{"formula": "Dy2MgZnSiO7", "sg": "P-421m", "case": "300 K", "xc": "ML-r2SCAN meta-GGA", "isochoric heat capacity [MJ/(m³ K)]": 2.53}
{"formula": "Y3MoO6", "sg": "R-3", "case": "300 K", "xc": "ML-r²SCAN+U", "isochoric heat capacity [MJ/(m³ K)]": 2.33}
{"formula": "Fr2Ga2Si3S5O5", "sg": "C2/c", "case": "300 K", "xc": "ML-r²SCAN+rVV10", "isochoric heat capacity [MJ/(m³ K)]": 1.39}
{"formula": "PbFCl-type CaHBr", "case": "300 K", "xc": "ML-r²SCAN+rVV10", "isochoric heat capacity [MJ/(m³ K)]": 1.56}
{"formula": "ZrZnTeO6", "sg": "P42nm", "case": "300 K", "xc": "ML-r²SCAN+U", "isochoric heat capacity [MJ/(m³ K)]": 2.65}
{"formula": "Gd3Sc5O12", "sg": "P3m1", "case": "at 300 K", "xc": "ML-r2SCAN meta-GGA", "isochoric heat capacity [MJ/(m³ K)]": 2.48}
{"formula": "Ba2GeV4S10", "sg": "P42/mbc", "case": "300 K", "xc": "ML-r²SCAN+rVV10", "isochoric heat capacity [MJ/(m³ K)]": 1.68}
{"formula": "HgNiSiO4", "sg": "Pnma", "case": "300 K", "xc": "ML-r²SCAN+U", "isochoric heat capacity [MJ/(m³ K)]": 2.58}